Output of a DFT surrogate for real and hypothetical materials (not simulated directly):

When triclinic Mg₃FeAu₄ in #1 is calculated with ML-r2SCAN meta-GGA, the cohesion energy calculated with SO coupling is 3.41 eV atom⁻¹.
We ran ML-r2SCAN+U and HSE06 on SrCa3Mn2O8 in P4mm and found that its total IR intensity is 18103 km/mol.